Within ML-DFT-r2SCAN, Ca<sub>7</sub>Sc<sub>7</sub>Ag<sub>7</sub>SbRh<sub>38</sub> (space group P4mm, no. 99) is found to have a plasma energy ħω_p of 3.44 eV.
Ca<sub>2</sub>CuMg (space group Amm2, no. 38) was studied in ML-DFT-r2SCAN, where its plasma energy ħω_p equals 4.72 eV.
Within ML-DFT-r2SCAN, ScRuAuZn (space group Pmmm, no. 47) is found to have a plasma energy ħω_p of 3.69 eV.
Within ML-DFT-r2SCAN, Sr<sub>4</sub>Pd<sub>2</sub>Zn (space group Cm, no. 8) is found to have a plasma energy ħω_p of 2.31 eV.
Within ML-DFT-r2SCAN, Fe<sub>2</sub>CoCu<sub>3</sub> (space group Cmmm, no. 65) is found to have a plasma energy ħω_p of 6.16 eV.
Within ML-DFT-r2SCAN, Mn<sub>3</sub>Pd<sub>12</sub>V (space group P4/mmm, no. 123) is found to have a plasma energy ħω_p of 3.74 eV.
Within ML-DFT-r2SCAN, La<sub>2</sub>Au<sub>5</sub>Mo<sub>5</sub> (space group Pmmm, no. 47) is found to have a plasma energy ħω_p of 3.69 eV.
Within ML-DFT-r2SCAN, ScPd4P2 (space group P42/mnm) is found to have a plasma energy ħω_p of 3.47 eV.
Within ML-DFT-r2SCAN, Sr<sub>2</sub>Pd<sub>4</sub>SbAs<sub>3</sub> (space group P-4m2, no. 115) is found to have a plasma energy ħω_p of 4.00 eV.
Within ML-DFT-r2SCAN, BaMgInGePd (space group P-3m1, no. 164) is found to have a plasma energy ħω_p of 3.81 eV.
Y<sub>6</sub>BiAs<sub>2</sub>S<sub>3</sub> (space group C2/m, no. 12) was studied in ML-DFT-r2SCAN, where its plasma energy ħω_p equals 3.54 eV.
Within ML-DFT-r2SCAN, LaSc<sub>3</sub>GeBiSe<sub>2</sub> (space group Imma, no. 74) is found to have a plasma energy ħω_p of 3.02 eV.
Within ML-r2SCAN+U, NbV<sub>3</sub>Fe<sub>2</sub>Ir<sub>2</sub>O<sub>16</sub> (space group I-4m2, no. 119) is found to have a plasma energy ħω_p of 0.62 eV.
SrMg<sub>3</sub>Ti<sub>12</sub>CuNi<sub>16</sub>Ir (space group R3m, no. 160) was studied in ML-DFT-r2SCAN, where its plasma energy ħω_p equals 2.17 eV.
Within ML-DFT-r2SCAN, Sc<sub>6</sub>RuAs<sub>2</sub> (space group P-62m, no. 189) is found to have a plasma energy ħω_p of 1.87 eV.
Ca<sub>5</sub>VGa<sub>2</sub>AgPd<sub>5</sub> (space group I4/mcm, no. 140) was studied in ML-DFT-r2SCAN, where its plasma energy ħω_p equals 2.39 eV.